{"compound": "Mg₂PN₃(100) (Cmc2₁)/KDyS₂(101̄4) (R3̄m) interface", "method": "ML-r²SCAN+rVV10 with HSE06 band edges", "remark": "4f levels left out", "valence-band edge of the film above that of the substrate [eV]": 0.4}